Machine-learning estimates for materials that may not exist (not first-principles results):

According to ML-r2SCAN, Y4PdZn2Ag (space group R-3m) has an interband ε2 (1.25 eV) of 12.6.

According to ML-r2SCAN, tetragonal Al₄GaPt₃Yb₂ (space group P4̄m2) has a reflectance (633 nm) of 67.0 %.